Surrogate-model predictions

Pm-3m SrTl(100) on P4/nmm LaCuOSe(102) | surrogate r2SCAN+rVV10 (remark: this method failed a lab check: work of separation) | ideal work of separation (W_sep) 1.07 J/m^2
cubic Co₂MnGe(100) deposited on cubic CdS(110) | surrogate r2SCAN+rVV10 (remark: this method failed a lab check: work of separation) | ideal work of separation (W_sep) 1.84 J/m^2
P63/mmc Pt2Si3(0001) on Fm-3m Li2Te(111) | surrogate r2SCAN+rVV10 (remark: this method failed a lab check: work of separation) | ideal work of separation (W_sep) 0.87 J/m^2
cubic TbZn(110) deposited on cubic PtSn₂(111) | surrogate r2SCAN+rVV10 | ideal work of separation (W_sep) 1.83 J/m^2
orthorhombic Zr₃AlN(010) deposited on monoclinic Nb₂Se(100) | surrogate r2SCAN+rVV10 | ideal work of separation (W_sep) 3.31 J/m^2
tetragonal Ti₅Si₄(001) deposited on cubic ScRh₃(110) | surrogate r2SCAN+rVV10 | ideal work of separation (W_sep) 5.13 J/m^2
Pnma SrNbO3(101) on P-6m2 NbN(10-10) | surrogate r2SCAN+rVV10 | ideal work of separation (W_sep) 2.48 J/m^2
Pm-3m Pd3Sn(111) on R-3m CdCl2(0001) | surrogate r2SCAN+rVV10 (remark: this method failed a lab check: work of separation) | ideal work of separation (W_sep) 0.41 J/m^2
orthorhombic Ni₃B(011) deposited on hexagonal Er(0001) | surrogate r2SCAN+rVV10 | ideal work of separation (W_sep) 4.3 J/m^2
cubic RhSi(110) deposited on rhombohedral Th₃N₄(0001) | surrogate r2SCAN+rVV10 (remark: this method failed a lab check: work of separation) | ideal work of separation (W_sep) 1.91 J/m^2
Cmcm ZrSi(001) on P2/c InNbO4(010) | surrogate r2SCAN+rVV10 (remark: this method failed a lab check: work of separation) | ideal work of separation (W_sep) 1.82 J/m^2
Fm-3m Rb2PtCl6(100) on P43212 Y2Ge2O7(001) | surrogate r2SCAN+rVV10 | ideal work of separation (W_sep) 0.32 J/m^2
hexagonal GaN(10-10) deposited on tetragonal KAlF₄(001) | surrogate r2SCAN+rVV10 | ideal work of separation (W_sep) 0.3 J/m^2
orthorhombic CoGe₂(201) deposited on tetragonal Pd₄S(100) | surrogate r2SCAN+rVV10 | ideal work of separation (W_sep) 3.18 J/m^2
cubic ScSe(100) deposited on cubic Cr₃Si(100) | surrogate r2SCAN+rVV10 | ideal work of separation (W_sep) 2.07 J/m^2
orthorhombic PtGe₂(010) deposited on orthorhombic Ta₅B₆(111) | surrogate r2SCAN+rVV10 | ideal work of separation (W_sep) 2.89 J/m^2